# Values estimated by a neural network for possibly hypothetical materials (not first-principles results)

Within ML-r²SCAN with HSE06 band edges, Cl on O's site in Sr2PO3N in Pnma (in the growth that favours it most) (remark: further charges may be stable) is found to have a formation energy (E$_{F}$ = E$_{g}$/2) of 3.05 eV.
Within ML-r²SCAN with HSE06 band edges, Se on Cs's site in CsSe4S5 in P-1 (in the growth that favours it most) (remark: further charges may be stable) is found to have a formation energy (E$_{F}$ = E$_{g}$/2) of 0.98 eV.
Substitutional phosphorus on the selenium site in SSeSi$_{2}$Te$_{2}$ in C2, no. 5 (growth conditions most conducive to defect formation) was studied in ML-r²SCAN+rVV10 with HSE06 band edges (remark: further charges may be stable), where its formation energy (E$_{F}$ = E$_{g}$/2) equals 1.02 eV.
Within ML-r²SCAN with HSE06 band edges, interstitial Ag in Ag4As2S7 in C2/c (in the growth that favours it most) (remark: further charges may be stable) is found to have a formation energy (E$_{F}$ = E$_{g}$/2) of 0.75 eV.
Boron in an interstitial position in OZn in P6$_{3}$mc, no. 186 was studied in an ML model of the study of a defect (r²SCAN, against HSE06's band edges) (remark: further charges may be stable), where its defect formation energy (DFE) with E$_{F}$ at the center of the band gap, under defect-favoring growth conditions equals 0.84 eV.
Within ML-r²SCAN with HSE06 band edges, substitutional lithium on the beryllium site in chalcopyrite BeP$_{2}$Si (growth conditions most conducive to defect formation) (remark: further charges may be stable) is found to have a formation energy (E$_{F}$ = E$_{g}$/2) of 1.07 eV.
Iridium in an interstitial position in I$_{5}$Nd$_{3}$S$_{2}$ in Pnma, no. 62 was studied in an ML model of the study of a defect (r²SCAN+rVV10, against HSE06's band edges) (remark: further charges may be stable), where its defect formation energy (DFE) with E$_{F}$ at the center of the band gap, under defect-favoring growth conditions equals 2.54 eV.
Substitutional cerium on the magnesium site in Cu$_{2}$MgSnTe$_{4}$ in I-42m, no. 121 (growth conditions most conducive to defect formation) was studied in ML-r²SCAN+rVV10 with HSE06 band edges (remark: further charges may be stable), where its formation energy (E$_{F}$ = E$_{g}$/2) equals 1.62 eV.
Within ML-r²SCAN+rVV10 with HSE06 band edges, substitutional fluorine on the sulfur site in BiS$_{2}$ in C2/m, no. 12 (growth conditions most conducive to defect formation) (remark: further charges may be stable) is found to have a formation energy (E$_{F}$ = E$_{g}$/2) of 0.71 eV.
Within ML-r²SCAN with HSE06 band edges, interstitial Te in Zn2TeSe in I-42d (in the growth that favours it most) (remark: further charges may be stable) is found to have a formation energy (E$_{F}$ = E$_{g}$/2) of 2.95 eV.
Substitutional tellurium on the selenium site in In$_{3}$Sc$_{2}$Se$_{6}$Y in C2/m, no. 12 (growth conditions most conducive to defect formation) was studied in ML-r²SCAN+rVV10 with HSE06 band edges (remark: further charges may be stable), where its formation energy (E$_{F}$ = E$_{g}$/2) equals 0.24 eV.
Within ML-r²SCAN with HSE06 band edges, hydrogen in an interstitial position in O$_{4}$SnTi in I4$_{1}$md, no. 109 (growth conditions most conducive to defect formation) (remark: further charges may be stable) is found to have a formation energy (E$_{F}$ = E$_{g}$/2) of -0.30 eV.